Properties predicted by machine learning for materials that may not exist

formula & symmetry & functional & free-carrier plasma frequency [eV] \\
\hline
Ta2PdSn & I4/mmm & ML-r²SCAN & 4.99 \\